> what's the room-temperature ML-estimated room-temperature resistivity of Gd$_{0.24}$Lu$_{0.76}$Sb?
24.1 μΩ cm